Crystal; Space group; Functional; Result
Cs3YBi2(101) slab; Ibam, orthorhombic; ML-r2SCAN meta-GGA; valence band maximum below the vacuum level 2.34 eV
non-crystalline La–Si–O–N (19.7 at.% La, 18.9 at.% Si, 49.8 at.% O and 11.7 at.% N); -; an ML model of a learned potential; mass density (ρ) 4.81 g cm⁻³
delafossite-type CuAlO2(01−12)/RuAl(110) interface; -; ML-r2SCAN+rVV10 with HSE06 band edges; n-type Schottky barrier 1.85 eV
HVCl4; P63mc; ML-r2SCAN+rVV10; ΔEf -1.20 eV atom⁻¹